Values estimated by a neural network for real and hypothetical materials:

* Sr2MgBiSb (Cmc21), Au on Bi's site: ML-hybrid DFT (HSE06) (remark: further charges may be stable) acceptor ionization energy (0/−1) 0.92 eV
* Al2MoO6 (C2), Al vacancy: ML-hybrid DFT (HSE06) (remark: further charges may be stable) acceptor ionization energy (0/−1) 2.03 eV